ML-r2SCAN predicts that AgYSeTe in Cmm2 (evaluated at temperature T = 300 K) has a median lifetime (heat carriers) of 10 ps.

ML-r2SCAN+U+rVV10 predicts that VSc2Cl8 in C2/c (evaluated at temperature T = 300 K) has a median lifetime (heat carriers) of 6 ps.

ML-r2SCAN+rVV10 gives Ac2SrTe4 in Pnma (evaluated at temperature T = 300 K) a median lifetime (heat carriers) of 10 ps.

ML-r2SCAN+rVV10 gives CaCd2ZnSe4 in I-4 (at 300 K) a median lifetime (heat carriers) of 15 ps.

ML-r2SCAN predicts that KAgH6C8O8 in C2 (evaluated at temperature T = 300 K) has a median lifetime (heat carriers) of 1.9 ps.

ML-r2SCAN+U gives InPdBiO4 in Imma (evaluated at temperature T = 300 K) a median lifetime (heat carriers) of 28 ps.

ML-r2SCAN+rVV10 gives Cs9AtO4 in Pbca (evaluated at temperature T = 300 K) a median lifetime (heat carriers) of 6 ps.

ML-r2SCAN gives AlRhO3 in R-3c (evaluated at temperature T = 300 K) a median lifetime (heat carriers) of 22 ps.

ML-r2SCAN gives zircon-type YbAsO4 (evaluated at temperature T = 300 K) a median lifetime (heat carriers) of 13 ps.

ML-r2SCAN predicts that Rb2B2Se3S in C2 (evaluated at temperature T = 300 K) has a median lifetime (heat carriers) of 2.8 ps.

ML-r2SCAN predicts that Zr3RuF15 in R-3c (evaluated at temperature T = 300 K) has a median lifetime (heat carriers) of 4.1 ps.

ML-r2SCAN predicts that BaRuO2(O2) in P-1 (at 300 K) has a median lifetime (heat carriers) of 3.9 ps.

ML-r2SCAN+rVV10 gives Li3TaSe2S2 in Cmm2 (at 300 K) a median lifetime (heat carriers) of 24 ps.

ML-r2SCAN+rVV10 predicts that GaIn7Sb8 in F-43m (evaluated at temperature T = 300 K) has a median lifetime (heat carriers) of 130 ps.

ML-r2SCAN+rVV10 predicts that In7Al3Ca3Te6Se12 in P4/nbm (evaluated at temperature T = 300 K) has a median lifetime (heat carriers) of 15 ps.

ML-r2SCAN+rVV10 predicts that Bi3Ba4KO in I4/mcm (evaluated at temperature T = 300 K) has a median lifetime (heat carriers) of 15 ps.